Estimates, from a fitted model

Columns: ML-estimated modulus of rigidity [gigapascals]; ML-estimated Debye temperature θ_D [kelvin]; ML-estimated volume per atom [Å³]; ML-estimated point of fusion [K]
La₀.₉₅Ho₀.₀₅: 14.7, 146, 37.0, 1200
CeFe0.97In11.03: 24.4, 185, 24.5, 800
Rb0.96K0.04I: 5.1, 109, 49.2, 890
Te₄P₅: 13.7, 184, 26.3, 660
CsMg₃Br₆Cl: 9.0, 169, 30.3, 850
FePS₄: 18.4, 273, 20.8, 1000
MnV0.5Al1.5O4: 77, 636, 10.21, 2000
monoclinic Eu₂Si₂O₇ (C2/m, no. 12): 53, 426, 13.14, 1900